BaNbF₇ (Pa-3), Mo atom occupying a Nb lattice site (MoNb), at the allowed chemical potentials that minimize its formation energy by ML-r2SCAN with HSE06 band edges (remark: further charges may be stable) => formation energy with Fermi level in mid gap -1.3 eV
Au₂SiSe₃ (Cc), antisite Se on the Au sublattice (SeAu), at the allowed chemical potentials that minimize its formation energy by ML-r2SCAN with HSE06 band edges (remark: further charges may be stable) => formation energy with Fermi level in mid gap 1.3 eV
AlN (P6₃mc), Mg atom occupying an Al lattice site (MgAl), at the allowed chemical potentials that minimize its formation energy by ML-r2SCAN with HSE06 band edges (remark: further charges may be stable) => formation energy with Fermi level in mid gap 0.5 eV
YGaO₃ (Pnma), H interstitial (Hᵢ) by an ML model of the study of a defect (r2SCAN, against HSE06's band edges) (remark: further charges may be stable) => defect's formation energy in mid-gap, under the growth that favours it 1.3 eV
thortveitite-type In₂Si₂O₇, Sn atom occupying an In lattice site (SnIn), at the allowed chemical potentials that minimize its formation energy by ML-r2SCAN with HSE06 band edges (remark: further charges may be stable) => formation energy with Fermi level in mid gap -0.7 eV
Cu₂BeSiS₄ (Pc), F atom occupying a S lattice site (FS), at the allowed chemical potentials that minimize its formation energy by ML-r2SCAN with HSE06 band edges (remark: further charges may be stable) => formation energy with Fermi level in mid gap 2.3 eV
Ba3Se2S (Cc), Sr on Ba's site by an ML model of the study of a defect (r2SCAN+rVV10, against HSE06's band edges) (remark: further charges may be stable) => defect's formation energy in mid-gap, under the growth that favours it 0.2 eV
HfO₂ (P2₁/c), H interstitial (Hᵢ) by an ML model of the study of a defect (r2SCAN, against HSE06's band edges) (remark: further charges may be stable) => defect's formation energy in mid-gap, under the growth that favours it 1.1 eV
Mg₂BeO₃ (Cmc2₁), H interstitial (Hᵢ), at the allowed chemical potentials that minimize its formation energy by ML-r2SCAN with HSE06 band edges (remark: further charges may be stable) => formation energy with Fermi level in mid gap 1.6 eV
SbGeSe3 (R-3), H on Se's site, in the growth that favours it most by ML-r2SCAN+rVV10 with HSE06 band edges (remark: further charges may be stable) => formation energy with Fermi level in mid gap 1.4 eV
Sr₃SnO₄ (P6₃mc), Sm atom occupying a Sr lattice site (SmSr), at the allowed chemical potentials that minimize its formation energy by ML-r2SCAN with HSE06 band edges (remark: further charges may be stable) => formation energy with Fermi level in mid gap 0.4 eV
ordered Ga₀.₂₅Al₁.₇₅O₃ (R-3), Si atom occupying a Ga lattice site (SiGa) by an ML model of the study of a defect (r2SCAN, against HSE06's band edges) (remark: further charges may be stable) => defect's formation energy in mid-gap, under the growth that favours it 0.7 eV
Ca₃GeS₄ (C2/m), N atom occupying a S lattice site (NS) by an ML model of the study of a defect (r2SCAN, against HSE06's band edges, with one trapped carrier's self-interaction removed) (remark: further charges may be stable) => defect's formation energy in mid-gap, under the growth that favours it 2.3 eV
SrSnO₃ (Pm-3m), Li atom occupying a Sr lattice site (LiSr) by an ML model of the study of a defect (r2SCAN, against HSE06's band edges, with one trapped carrier's self-interaction removed) (remark: further charges may be stable) => defect's formation energy in mid-gap, under the growth that favours it 1.7 eV
ordered Hg₀.₅Zn₀.₅Te (Pna2₁), antisite Te on the Hg sublattice (TeHg), at the allowed chemical potentials that minimize its formation energy by ML-r2SCAN with HSE06 band edges (remark: further charges may be stable) => formation energy with Fermi level in mid gap 1.4 eV
argyrodite-type Ag₇TaS₆ (Pc), antisite S on the Ta sublattice (STa), at the allowed chemical potentials that minimize its formation energy by ML-r2SCAN+rVV10 with HSE06 band edges (remark: further charges may be stable) => formation energy with Fermi level in mid gap 1.7 eV